BaSrCu₂S₃ (barium strontium copper sulfide) [C2], sulfur diffusing interstitially, path: the easiest
functional: ML-r2SCAN+rVV10 on a learned potential's paths
migration barrier: 0.6 eV

Nb₇B₂ (niobium boride) [I4/mmm], (1 0 3)-oriented surface
functional: ML-r2SCAN
work function: 3.9 eV

amorphous Ta12Te72S8Se8
functional: ML-r2SCAN+rVV10
remark: a learned potential made the glass
Young's modulus: 21 GPa

Mo₂Al₃Si (molybdenum aluminum silicide) [Fd3̄m]
functional: ML-r2SCAN
estimated band gap: 0.0 eV

alpha-tantalum, copper dissolved at low concentration
functional: ML-r2SCAN
heat of solution from its element: 0.7 eV

LiAlC (lithium aluminum carbide) [P4/nmm]
functional: ML-r2SCAN, quasi-harmonic to first order
mean linear thermal expansion at 300 K by r2SCAN: 12 10⁻⁶/K

BeZnSi₂As₄ (2 1 1) surface [I4̄2m]
functional: ML-r2SCAN
surface energy: 0.9 J/m²

Mn₄AlCo₂Ge₆ (manganese aluminum cobalt germanide) [Pmmn], (0 2 1)-oriented surface
functional: an ML model of the study of adsorption in HSE06+D4 (starting from r2SCAN's structures)
adsorption energy of CO by HSE06+D4: -1.8 eV

hexagonal WSe₂(0001)/monoclinic As₂Se₃(010) heterointerface
functional: ML-r2SCAN+rVV10 with HSE06 band edges
valence offset (film less substrate): 0.5 eV

amorphous Si93B7 oxynitride with 42% N
functional: ML-r2SCAN+rVV10
remark: a learned potential made the glass
formation energy: -2.0 eV/atom

Pb(001)/LaScO₃(010) (orthorhombic perovskite structure) stack
functional: ML-r2SCAN+rVV10 with HSE06 band edges
electron barrier: 2.7 eV

BaCu₄P₂ (barium copper phosphide) [P4₂/mnm], (Ba_Cu + Cu_Ba) defect complex, charge: 0
functional: ML-r2SCAN
energy to exchange two nearby atoms: 4.9 eV

ScPdP [Pnma], (210) surface
functional: ML-RPBE
adsorption energy of N by RPBE: 0.3 eV

Sr3BaO4 [Pm-3m]
functional: ML-r2SCAN
electronic permittivity by r2SCAN: 3.6

Ta₂Se contact to single-layer PdS₂
functional: ML-r2SCAN+rVV10 with HSE06 band edges
remark: this method failed a lab check
electron barrier: 0.4 eV

AuRu/a-ZrO₂ stack, with 4.5 O/nm² at the interface
functional: ML-r2SCAN
remark: a learned potential made the glass; this method failed a lab check
effective work function: 5.5 eV